| compound | space group | case | theory | remark | E$_{CBM}$ - E(-/0) [eV] |
|---|---|---|---|---|---|
| LaYGeTe$_{2}$Se$_{2}$ | P2 | Sb dopant on a Te site | ML-r2SCAN+rVV10 with HSE06 band edges | further charges may be stable | 1.05 |
| barium orthoarsenate (Ba$_{3}$(AsO$_{4}$)$_{2}$) | R-3m | P dopant on an O site | ML-HSE06 | further charges may be stable | 2.64 |
| Cu$_{2}$Al$_{2}$SeS$_{3}$ | C2 | Zn dopant on a Cu site | ML-HSE06 | further charges may be stable | 0.19 |
| germanium diselenide (GeSe$_{2}$) | P2$_{1}$/c | Br dopant on a Se site | ML-r2SCAN+rVV10 with HSE06 band edges | further charges may be stable | 0.95 |
| Sc$_{4}$Ga$_{2}$O$_{9}$ | P-3c1 | O monovacancy | ML-r2SCAN with HSE06 band edges | further charges may be stable | 0.68 |
| NbVCl$_{6}$ | P2/m | S dopant on a Cl site | ML-r2SCAN+rVV10 with HSE06 band edges | further charges may be stable | 0.49 |
| LiAlGe | F-43m | Sb dopant on a Ge site | ML-DD-RSH-CAM | further charges may be stable | 0.01 |
| scandium niobate (ScNbO$_{4}$) | Pnc2 | interstitial Nb | ML-r2SCAN with HSE06 band edges | further charges may be stable | 0.66 |
| strontium pyrovanadate (Sr$_{2}$V$_{2}$O$_{7}$) | C2/m | Ni dopant on a vanadium site | ML-HSE06 | further charges may be stable | 2.87 |
| K$_{2}$SiS$_{4}$ | C2 | N dopant on a S site | ML-r2SCAN+rVV10 with HSE06 band edges | further charges may be stable | 1.82 |
| Cu2CdGeTeSe3 | Cm | Nb on Cd's site | ML-r2SCAN+rVV10 with HSE06 band edges | further charges may be stable | 0.01 |
| PtP$_{15}$ | P-1 | As dopant on a P site | ML-HSE06 | further charges may be stable | 0.08 |
| MgAlSbSe | R3m | P on Se's site | ML-DD-RSH-CAM | further charges may be stable | 1.76 |
| rhenium(III) iodide (ReI$_{3}$) | P2$_{1}$/m | H interstitial | ML-r2SCAN+rVV10 with HSE06 band edges | further charges may be stable | 0.27 |
| GaAl3Sb4 | P-43m | Mg on Ga's site | ML-DD-RSH-CAM | further charges may be stable | 1.14 |
| CaAgSb | P6$_{3}$/mmc | H interstitial | ML-DD-RSH-CAM | further charges may be stable | 0.48 |